Learned estimates of DFT results for real and hypothetical materials (not calculations)

formula  space group  case  functional  result
triclinic F2 O5 Sc2 Sr3  P-1, No. 2  at T = 300 K  ML-r2SCAN  median heat-carrier speed 2.85 km/s
monoclinic Ca4 Pt2 Te5  P2/m, No. 10  -  ML-r²SCAN+rVV10  best-axis ρλ 19.6 ×10⁻¹⁶ Ω m²